compound, space group, system, functional, remark, donor level (+/0) above E_v [eV]
MgZnSe2, P3m1, Ho on Zn's site, ML-r²SCAN+rVV10 with HSE06 band edges, further charges may be stable; 4f levels left out, 2.7